1. hexagonal Al1 Hf3 O12 V1 Zr1 in P6<sub>3</sub>: ML-DFT-r2SCAN hole effective mass m<sub>h</sub>* 3.4 m_0
2. tetragonal Ba1 Ga5 Mn1 in P4/mmm: ML-DFT-r2SCAN bulk modulus 47.8 GPa